# Machine-learning estimates for real and hypothetical materials

glassy As₀.₆₁Ga₀.₂₁Te₀.₁₄Se₀.₀₄ by an ML model of a learned potential → density 4.89 g/cm³
glassy Ta₀.₆₈Ge₀.₃₂O₂.₃₄ by an ML model of a learned potential → density 5.51 g/cm³
glassy Se₀.₆₄Ge₀.₂₈Sb₀.₀₈ by an ML model of a learned potential → density 4.27 g/cm³
amorphous As54Y34Mg12 oxide by an ML model of a learned potential → density 4.27 g/cm³
glassy Al₀.₄₈Sr₀.₂₅Si₀.₂₃Mg₀.₀₄O₁.₄₇ by an ML model of a learned potential → density 3.18 g/cm³
glassy silicon aluminum yttrium oxynitride (Si₀.₆Al₀.₂₉Y₀.₁₁O₀.₉₃₈N₀.₅₇₅) by an ML model of a learned potential → density 3.09 g/cm³
glassy silicon aluminum yttrium oxynitride (Si₀.₆₆Al₀.₂₂Y₀.₁₂O₁.₃₇₇N₀.₃₀₂) by an ML model of a learned potential → density 2.89 g/cm³
amorphous As32Si4S56Te8 by an ML model of a learned potential → density 3.11 g/cm³
a-Si0.77Ta0.13La0.1OxNy (N/(N+O) = 0.19) by an ML model of a learned potential → density 3.56 g/cm³
glassy Si₀.₅₇Ta₀.₄₃O₂.₂₁ by an ML model of a learned potential → density 4.20 g/cm³
amorphous Sb oxynitride with 35% N by an ML model of a learned potential → density 5.07 g/cm³
glassy Ta₀.₆₂Si₀.₂₁La₀.₁₇O₂.₂₃ by an ML model of a learned potential → density 6.02 g/cm³
glassy Y₀.₃₆Al₀.₃Ti₀.₁₉Si₀.₁₅O₁.₆₇ by an ML model of a learned potential → density 3.99 g/cm³
glassy Se₀.₅Sb₀.₂₃Ge₀.₁₇Te₀.₁ by an ML model of a learned potential → density 4.87 g/cm³
amorphous As39Te5Se46S10 by an ML model of a learned potential → density 4.15 g/cm³
glassy Sc₀.₅₃Si₀.₃₁Ti₀.₁₆O₁.₇₄ by an ML model of a learned potential → density 3.34 g/cm³